Estimates, from a fitted model

Columns: ML-estimated elastic constant c44 [GPa]; ML-estimated enthalpy of formation [eV/atom]; ML-estimated Debye temperature [kelvin]; ML-estimated heat conductivity [W/(m K)]
Sr3MgO4 64 -3.04 460 3.80
Co0.93O0.5B1.5 119 -0.70 695 16.3
Ti0.95Zr0.05C0.91 176 -0.97 903 35.8
BaFAs 26.9 -2.52 254 2.41
Ag0.3Rb0.7I 3.71 -1.31 108 0.419
Cs5Cd2I4Br5 (I4/mcm) 4.14 -1.63 102 0.396
K3AgW2O8 13.7 -2.06 225 1.08
VCoCu 102 -0.02 429 28.2